C7N2Se2F5 (space group C2/c) by ML-r2SCAN+rVV10 => compression modulus 15 GPa
Mn₁₄RuSi (space group No. 123) by ML-r2SCAN => compression modulus 89 GPa
Na₂NbSe₃ (space group No. 162) by ML-r2SCAN+rVV10 => compression modulus 46 GPa
MgAl₆GePtAu₇ (space group No. 71) by ML-r2SCAN => compression modulus 121 GPa
GaWS2 (space group P63/mmc) by ML-r2SCAN => compression modulus 61 GPa
Cr6In2O (space group Fm-3m) by ML-PBEsol => compression modulus 167 GPa
Cd₃Nb₂O₈ (space group No. 166) by ML-r2SCAN => compression modulus 103 GPa
Al3Rh (space group P63/mmc) by ML-r2SCAN => compression modulus 137 GPa
BaLa₂P₉ (space group No. 166) by ML-r2SCAN => compression modulus 55 GPa
Ba₂HfSn₂F₁₂ (space group No. 14) by ML-PBEsol => compression modulus 33 GPa
Sr₂YO₄ (space group No. 227) by ML-r2SCAN => compression modulus 91 GPa
MgTi2NiIr2Al3 (space group I23) by ML-r2SCAN => compression modulus 161 GPa